Estimated by a model fitted to DFT

{"compound": "Ni(001) on Sn-ended Ti2SnC(0001) (211 MAX structure)", "method": "estimated r2SCAN+rVV10", "remark": "this method has passed no lab check, and failed one on pairs that react", "work of separation [J/m²]": 3.62}
{"compound": "Fm-3m Co2MnSi(110) on Fm-3m Ca(110)", "method": "estimated r2SCAN+rVV10", "work of separation [J/m²]": 2.27}
{"compound": "Immm Nb3B4(001) on I4/mmm TaNi2(110)", "method": "estimated r2SCAN+rVV10", "work of separation [J/m²]": 4.5}
{"compound": "P-3m1 Co2AlSi2(0001) on P63/mmc Be(0001)", "method": "estimated r2SCAN+rVV10", "work of separation [J/m²]": 2.66}
{"compound": "ScGe2(001) [Cmcm]/YB12(100) [Fm-3m] junction", "method": "estimated r2SCAN+rVV10", "work of separation [J/m²]": 2.38}
{"compound": "NbN(100) [Fm-3m]/Pd(111) [Fm-3m] junction", "method": "estimated r2SCAN+rVV10", "work of separation [J/m²]": 3.26}
{"compound": "TaC(100) [Fm-3m]/TaB2(0001) [P6/mmm] junction", "method": "estimated r2SCAN+rVV10", "work of separation [J/m²]": 3.96}
{"compound": "V3Si(110) [Pm-3n]/ScSi(010) [Cmcm] junction", "method": "estimated r2SCAN+rVV10", "work of separation [J/m²]": 3.28}
{"compound": "P42/mnm CrO2(101) on P-3m1 CaCd2As2(10-11)", "method": "estimated r2SCAN+rVV10", "remark": "this method failed a lab check: work of separation", "work of separation [J/m²]": 1.06}
{"compound": "TiC(100) [Fm-3m]/LaPt2(110) [Fd-3m] junction", "method": "estimated r2SCAN+rVV10", "work of separation [J/m²]": 2.69}
{"compound": "Cr3C2(001) [Pnma]/Na(110) [Im-3m] junction", "method": "estimated r2SCAN+rVV10", "work of separation [J/m²]": 1.25}
{"compound": "TaC(100) [Fm-3m]/Ni(110) [Fm-3m] junction", "method": "estimated r2SCAN+rVV10", "work of separation [J/m²]": 3.05}
{"compound": "Ti2AlN(0001) [P6_3/mmc]/TiIr3(110) [Pm-3m] junction", "method": "estimated r2SCAN+rVV10", "work of separation [J/m²]": 5.97}
{"compound": "Be(0001) deposited on Ta2C(01−11)", "method": "estimated r2SCAN+rVV10", "remark": "this method has passed no lab check, and failed one on pairs that react", "work of separation [J/m²]": 3.69}
{"compound": "CdTe(110) [F-43m]/YVO4(100) [I4_1/amd] junction", "method": "estimated r2SCAN+rVV10", "work of separation [J/m²]": 0.53}
{"compound": "F-43m TiNiSn(100) on Ima2 Sr2In2O5(100)", "method": "estimated r2SCAN+rVV10", "work of separation [J/m²]": 3.66}
{"compound": "CoGa3(111) [P4_2/mnm]/KYS2(10-14) [R-3m] junction", "method": "estimated r2SCAN+rVV10", "remark": "this method failed a lab check: work of separation", "work of separation [J/m²]": 0.75}
{"compound": "CuAl2(110) [I4/mcm]/PdAs2(111) [Pa-3] junction", "method": "estimated r2SCAN+rVV10", "work of separation [J/m²]": 2.54}
{"compound": "Mo(100) [Im-3m]/NbTe4(100) [P4/mcc] junction", "method": "estimated r2SCAN+rVV10", "work of separation [J/m²]": 2.63}
{"compound": "CdSnAs2(100) [I-42d]/CuI(100) [F-43m] junction", "method": "estimated r2SCAN+rVV10", "work of separation [J/m²]": 0.6}
{"compound": "NiMnSb(110) [F-43m]/PdCoO2(01-15) [R-3m] junction", "method": "estimated r2SCAN+rVV10", "work of separation [J/m²]": 2.72}
{"compound": "P-3m1 Pr2O2S(01-11) on P4/nmm SnO(001)", "method": "estimated r2SCAN+rVV10", "work of separation [J/m²]": 0.39}
{"compound": "LaSe(100) [Fm-3m]/NbN(10-10) [P-6m2] junction", "method": "estimated r2SCAN+rVV10", "work of separation [J/m²]": 2.12}
{"compound": "Li(110) deposited on Ca-terminated CaTiO3(010)", "method": "estimated r2SCAN+rVV10", "remark": "this method failed a lab check: a work of adhesion's change between two substrates", "work of separation [J/m²]": 1.02}
{"compound": "GaP(111)A [F-43m]/MgBe2N2(0001) [P-3m1] junction", "method": "estimated r2SCAN+rVV10", "work of separation [J/m²]": 0.51}
{"compound": "Fm-3m Au(100) on Fd-3m Ca2Ta2O7(100)", "method": "estimated r2SCAN+rVV10", "remark": "this method failed a lab check: work of separation", "work of separation [J/m²]": 0.68}
{"compound": "C2/m CuAl(001) on Pm-3m VTc(111)", "method": "estimated r2SCAN+rVV10", "work of separation [J/m²]": 4.46}
{"compound": "Ti2O(10-10) [P-3m1]/CaCO3(0001) [R-3c] junction", "method": "estimated r2SCAN+rVV10", "remark": "this method failed a lab check: work of separation", "work of separation [J/m²]": 1.59}
{"compound": "TbZn(110) [Pm-3m]/InF3(01-12) [R-3c] junction", "method": "estimated r2SCAN+rVV10", "remark": "this method failed a lab check: work of separation", "work of separation [J/m²]": 3}
{"compound": "NbAs(001) [I4_1md]/Cu2ZnGeSe4(001) [I-42m] junction", "method": "estimated r2SCAN+rVV10", "remark": "this method failed a lab check: work of separation", "work of separation [J/m²]": 2.25}
{"compound": "YB6(110) [Pm-3m]/CaAg(001) [Cmcm] junction", "method": "estimated r2SCAN+rVV10", "work of separation [J/m²]": 2.73}
{"compound": "I4/mmm TiGa3(001) on R-3m CdCN2(01-12)", "method": "estimated r2SCAN+rVV10", "remark": "this method failed a lab check: work of separation", "work of separation [J/m²]": 1.35}